# ML estimates for real and hypothetical materials (not simulated directly)

## Ba4TiIr3O12 (No. 166)
ML-DFT-r2SCAN results
predicted Eg: 0.00 eV

## LuVO(InO4) (No. 62)
ML-DFT-HSE06 results
high-frequency dielectric constant: 4.15

## YC2–InAs(110) interface
ML-r²SCAN with HSE06 band edges results
remark: this method failed a lab check
n-type barrier height: -0.57 eV

## Cu3NbSeS3 (No. 160)
ML-DFT-r2SCAN results
remark: without LO-TO splitting
highest phonon wavenumber at q = 0 (without LO–TO splitting): 433 cm-1

## In0.5Al0.375Ga0.125As/Hg0.5Cd0.5S on CdS0.5Te0.5(001)
ML-HSE06 + SOC results
remark: this method failed a lab check
VBO (In0.5Al0.375Ga0.125As − Hg0.5Cd0.5S): 0.64 eV

## Sb2Te3(0001) grown on Si(111), lattice match 3
ML-r²SCAN+rVV10 with HSE06 band edges results
VBO (Sb2Te3 − Si): 0.37 eV

## MgGa2SiAs4 (No. 31), (011) face, from the bulk band edges
ML-DFT-HSE06 results
IP: 5.22 eV

## Li2BiPaO6 (No. 148)
ML-DFT-HSE06 results
predicted Eg: 3.44 eV

## Ba3Sc2O6 (P-3m1), (10-10) surface
ML-DFT-r2SCAN results
IP: 3.86 eV

## La2InBi (No. 63)
ML-r²SCAN+rVV10 results
unscreened plasma frequency: 1.77 eV

## MgGeO3 (No. 63), interstitial Ag atom
an ML model of the study of a defect (r²SCAN, against HSE06's band edges, with one trapped carrier's self-interaction removed) results
remark: further charges may be stable
E_form (mid-gap Fermi level, growth conditions favoring the defect): 6.11 eV

## a-AlSiLaOxNy (Al:Si:La = 67:18:15, O:N = 68:32)
ML-r²SCAN+rVV10 results
remark: a learned potential made the glass
Young's modulus: 143 GPa

## WTl on a SiO2 substrate
ML-DFT-r2SCAN results
remark: a learned potential made the glass; this method failed a lab check
Φm,eff: 3.84 eV

## Ba2RuPtGa6 (No. 166)
ML-DFT-r2SCAN results
incompressibility: 76 GPa

## Ba0.5Pb0.5TiO3–NaTa0.5Sb0.5O3 heterointerface on SrTiO3(001)
an ML model of a dielectric-dependent hybrid + SOC results
remark: this method failed a lab check
VBO (Ba0.5Pb0.5TiO3 − NaTa0.5Sb0.5O3): 1.70 eV

## HfZrSeS5 (Pm)
ML-r²SCAN+rVV10 results
valence-band hole effective mass: 0.81 mₑ